Estimated by a model fitted to DFT

1. GaP(110) on an orthorhombic CaSnO₃(100) substrate: ML-r2SCAN+rVV10 work of separation W_sep 1.5 J/m2
2. Pnma Ru2Si(010) on P63/mmc V2AlC(10-10): ML-r2SCAN+rVV10 work of separation W_sep 2.8 J/m2
3. P213 RuSi(100) on P3121 BiPO4(10-10): ML-r2SCAN+rVV10 work of separation W_sep 1.2 J/m2
4. Ag₂BaGeS₄(110) on a Li₂CeP₂(0001) substrate: ML-r2SCAN+rVV10 work of separation W_sep 0.8 J/m2
5. PaAs(100) on a Co₂MnSi(110) substrate: ML-r2SCAN+rVV10 work of separation W_sep 3 J/m2
6. Ce(111)–C49-type TiSi₂(010) interface: ML-r2SCAN+rVV10 (remark: this method has passed no lab check, and failed one on pairs that react) work of separation W_sep 2.8 J/m2
7. TaNi₂(112) on a LaRu₂(110) substrate: ML-r2SCAN+rVV10 work of separation W_sep 4.1 J/m2
8. C2 Ni5Ge3(110) on P63mc GaN(0001)B: ML-r2SCAN+rVV10 (remark: this method failed a lab check: work of separation) work of separation W_sep 3.3 J/m2